Estimates from a network trained on simulations for materials that may not exist

With ML-r2SCAN with HSE06's shift, we obtain for amorphous Te29Ge7Co64 (remark: a learned potential made the glass; this method failed a lab check) a predicted Tauc gap of 2.14 eV.

Calculations on non-crystalline Sc0.75Sr0.14Hf0.11O1.485 with ML-r2SCAN with HSE06's shift (remark: a learned potential made the glass; this method failed a lab check) yield a predicted Tauc gap of 5.38 eV.

With ML-r2SCAN with HSE06's shift, we obtain for amorphous Sb14Ge7Se79 (remark: a learned potential made the glass; this method failed a lab check) a predicted Tauc gap of 1.40 eV.

With ML-r2SCAN with HSE06's shift, we obtain for non-crystalline Ge21In5Sb19Se55 (remark: a learned potential made the glass; this method failed a lab check) a predicted Tauc gap of 1.07 eV.